# Neural-network predictions for possibly hypothetical materials (not calculations)

ML-r2SCAN predicts that anhydrous calcium sulfate (CaSO₄) (I4₁/a) has a hole effective mass of 5.2 m₀. ML-r²SCAN+rVV10 predicts that SrCs₄Br₆ (Cmc2₁) has a hole effective mass of 8.6 m₀. ML-r²SCAN+rVV10 gives MoBa₄As₂P₂O₉ (P2₁) a hole effective mass of 4.7 m₀. ML-HSE06 with spin-orbit coupling where it matters, averaged at 300 K, over all directions predicts that V3Hg4PO12 (P21/c) has a ⟨mh*⟩ (HSE06) of 2.48 m₀. ML-r²SCAN+rVV10 gives zirconium disulfate (Zr(SO₄)₂) (Pnma) a hole effective mass of 6.5 m₀. ML-r²SCAN+rVV10 predicts that SbCuSe2 (R-3m) has a hole effective mass of 0.45 m₀. ML-HSE06 with spin-orbit coupling where it matters, averaged at 300 K, over all directions predicts that AgZn₂O₄Al (P2₁/c) (carriers: holes) has a ⟨mh*⟩ (HSE06) of 3.3 m₀. ML-r²SCAN+rVV10 predicts that C₂₂H₂₀Ge₆O₁₀Zn (P1̄) has a hole effective mass of 10.7 m₀. ML-r2SCAN gives TiNa₂S₃ (C2/m) a hole effective mass of 0.83 m₀. ML-r²SCAN+rVV10 gives TiGeSe₃ (P1̄) a hole effective mass of 1.03 m₀. ML-r²SCAN+rVV10 gives In₂GeTe₄ (P3̄) a hole effective mass of 0.70 m₀. ML-r2SCAN predicts that BiBSe3O9 (P21/c) has a hole effective mass of 4.4 m₀. ML-r2SCAN predicts that Ga₉K₂Na (I4̄m2) has a hole effective mass of 0.208 m₀. ML-r2SCAN gives Hg₅Cd₅Lu₆HO₁₈F (Imm2) a hole effective mass of 2.47 m₀. ML-r²SCAN+U predicts that CoPO₃F·3H₂O (P1̄) has a hole effective mass of 18.8 m₀. ML-r²SCAN+rVV10 predicts that Pb₂AgDy₃Na₆Cl₂₀ (Cmc2₁) has a hole effective mass of 7.8 m₀. ML-r²SCAN+U gives SnGeVO₆ (P4₂nm) a hole effective mass of 8.8 m₀. ML-r2SCAN gives α-pentalithium gallate a hole effective mass of 6.8 m₀. ML-r2SCAN predicts that AlNdF₆ (R3̄) has a hole effective mass of 9.6 m₀. ML-r2SCAN predicts that PuK₂O₂S (C2/m) has a hole effective mass of 6.3 m₀. ML-r2SCAN predicts that GaMgRbSe₃ (Fddd) has a hole effective mass of 1.45 m₀. ML-r²SCAN+rVV10 predicts that TaURbS₆ (P312) has a hole effective mass of 1.46 m₀. ML-r2SCAN gives SmLaO2Te (P4mm) a hole effective mass of 0.64 m₀. ML-r2SCAN predicts that BiAsS₃ (P3̄m1) has a hole effective mass of 0.83 m₀.